Neural-network predictions for real and hypothetical materials (not calculations)

When Sr(001) on top of CuAl2-structured Mo2B(101) is calculated with ML-r2SCAN+rVV10 (remark: this method failed a lab check), the work of separation is 2.0 J/m².